compound & space group & method & remark & estimated E$_g$ [eV] \\
\hline
Ni4O(PO4)2 & P-1 & ML-DFT-r2SCAN & - & 2.0 \\
MnZn$_4$Cr$_3$Cu$_7$Ir$_7$ & P$\bar{1}$, no. 2 & ML-DFT-r2SCAN & - & 0.0 \\
IrPd2Ga8 & C2/m & ML-DFT-r2SCAN & - & 0.0 \\
Sc$_5$Zn$_2$In & Immm, no. 71 & ML-DFT-r2SCAN & - & 0.0 \\
CaCu$_9$Ge$_4$ & I4/mcm, no. 140 & ML-DFT-r2SCAN & - & 0.0 \\
Tl$_2$FeI$_4$ & P6$_3$, no. 173 & ML-r2SCAN+U+rVV10 & - & 2.2 \\
N3RhSe8 & Amm2 & ML-r2SCAN+rVV10 & - & 0.7 \\
CrSc$_3$Co$_{12}$ & P4/mmm, no. 123 & ML-DFT-r2SCAN & - & 0.0 \\
HgAu$_2$SnTe$_3$Se & Cm, no. 8 & ML-r2SCAN+rVV10 & - & 0.0 \\
MgGe$_3$Al$_6$ & P3m1, no. 156 & ML-DFT-r2SCAN & - & 0.0 \\
BaMg$_2$GeBRu$_6$ & Fm$\bar{3}$m, no. 225 & ML-DFT-r2SCAN & - & 0.0 \\
Ce$_2$ZrN$_3$ & Immm, no. 71 & ML-DFT-r2SCAN & - & 0.0 \\
Y2Ni2Sr15 & R-3m & ML-DFT-r2SCAN & - & 0.0 \\
Zr4AlGaGe5Pb5 & Pmm2 & ML-DFT-r2SCAN & - & 0.0 \\
CaMnCdSb & P4/nmm, no. 129 & ML-DFT-r2SCAN & - & 0.0 \\
SnTe$_7$S$_8$O$_{32}$ & P1, no. 1 & ML-r2SCANh & - & 4.0 \\
GeSiS$_3$ & C2/m, no. 12 & ML-rev-vdW-DF2 & - & 1.3 \\
NiIrTe$_4$ & P2/m, no. 10 & ML-DFT-r2SCAN & - & 0.0 \\
Au$_3$Cu$_2$Ge$_7$ & P2/m, no. 10 & ML-DFT-r2SCAN & - & 0.0 \\
Tm$_2$Ge$_3$PbO$_{11}$ & P2/c, no. 13 & ML-DFT-r2SCAN & 4f levels left out & 2.4 \\
La$_2$OS & R$\bar{3}$m, no. 166 & ML-DFT-r2SCAN & - & 0.0 \\
Y$_3$Cr$_3$Tc$_2$B$_6$C$_{10}$ & Amm2, no. 38 & ML-DFT-r2SCAN & - & 0.0 \\
Zn$_4$Te$_3$Se & P$\bar{4}$3m, no. 215 & ML-DFT-r2SCAN & - & 1.6 \\
niobium diarsenide & C2/m, no. 12 & ML-DFT-r2SCAN & - & 0.0 \\